{"compound": "Ca₂Pd₄Ge₃P", "space_group": "P4mm", "method": "ML-r²SCAN", "shear sound velocity [km/s]": 2.2}
{"compound": "Hf₃TlCo₂Hg₃", "space_group": "Cmme", "method": "ML-r²SCAN", "shear sound velocity [km/s]": 1.7}
{"compound": "NiMo₃O₁₀", "space_group": "P1̄", "method": "ML-r²SCAN+U", "shear sound velocity [km/s]": 3.1}
{"compound": "Ta₆Ni₆Sn₅Sb₄", "space_group": "R3", "method": "ML-r²SCAN", "shear sound velocity [km/s]": 2.6}